Approximate values from a learned model for known or invented materials (not first-principles results).

silver palladium scandium oxide (Ag₃PdSc₃O₈) in C2/m, No. 12
functional: ML-DFT-r2SCAN
average phonon frequency: 327 1/cm